1. tetragonal SnS2 (P42/nmc, tetragonal), S_i, in the growth that favours it most: ML-r²SCAN with HSE06 band edges (remark: further charges may be stable) formation energy with the Fermi level at midgap 1.12 eV
2. Rb4Gd2MgHfO8 (Cmcm), interstitial Mg, in the growth that favours it most: ML-r²SCAN with HSE06 band edges (remark: further charges may be stable) formation energy with the Fermi level at midgap 1.50 eV